These calculated values have been blurred a little, so none is exact.

Going by approximate HSE06 hybrid DFT, the (0/2-) charge transition level above the VBM for the Be-vacancy pair (Be$_{\mathrm{Ga}}$–V$_{\mathrm{As}}$) in zinc-blende gallium(III) arsenide (F$\bar{4}$3m, no. 216) (remark: the host may rearrange around Be_Ga–v_As(-2)) should be about 1.0 eV.
Entry for Mn in place of Al or Ga at the interface of Al0.25Ga0.75N on GaN(0001) (2.85×10¹⁴ per cm²): approximate HSE06 hybrid DFT change in the band discontinuities ΔE$_v$ and ΔE$_c$ (Al$_{0.25}$Ga$_{0.75}$N minus GaN) = 0.1 eV.
Turning to Al on Ge's site next to In on Ge's site in diamond-cubic Ge (Fd-3m), the approximate HSE06 hybrid DFT E$_{bind}$ for neutral defects (> 0 is attractive) amounts to about -0.1 eV.
Estimated E$_c$(KN$_3$) - E$_c$(V$_2$O$_5$) for an I4/mcm potassium azide (100)/P2$_1$/m vanadium pentoxide (001) heterostructure (approximate r2SCAN+rVV10 with HSE06 band edges): about 4.9 eV.
The E$_{bind}$ for neutral defects (> 0 is attractive) for the Ga-Zn pair (Ga$_{\mathrm{Zn}}$–Zn$_{\mathrm{Ga}}$) in indium gallium zinc oxide (P2/m, no. 10, ordered alloy phase), according to approximate HSE06 hybrid DFT, is about 2.3 eV.
The approximate HSE06 hybrid DFT (0/-) charge transition level below the CBM for the Mg-P pair (Mg$_{\mathrm{Si}}$–P$_{\mathrm{Si}}$) in 4H-carborundum (P6$_3$mc, no. 186) is 1.82 eV.
The value we adopt for the approximate HSE06 hybrid DFT (2+/+) charge transition level below the CBM of Ca on La's site next to a vacancy of O in rhombohedral LaAlO3 (R-3c) is about 4.96 eV.
Within approximate r2SCAN meta-GGA, the highest TS energy among impurity hops for vacancy-mediated In diffusion on the Ga sublattice in zinc-blende gallium(III) antimonide (-3 charge state) comes to about 0.96 eV.
The approximate r2SCAN+rVV10 number for the ideal work of separation (W$_{sep}$) of Fd$\bar{3}$m LaRu$_2$(111) on a R3m molybdenum disulfide (0001) substrate (remark: this method failed a lab check: work of separation) is 1.24 J/m^2.
The approximate r2SCAN meta-GGA value of the (0/2-) charge transition level above the VBM for the Al-N pair (Al$_{\mathrm{B}}$–N$_{\mathrm{B}}$) in hexagonal boron nitride (remark: some electrons of Al_B–N_B(-2) may be the host's own; the host may rearrange around Al_B–N_B(-2)) is about 4.1 eV.
